Machine-learning estimates, not calculations

{"formula": "theta-Al2O3", "sg": "C2/m, #12", "case": "Si_O–Fe_Al complex", "xc": "ML-HSE06 hybrid DFT", "remark": "shallow levels aren't counted", "(0/1+) charge transition level above the VBM [eV]": 3.07}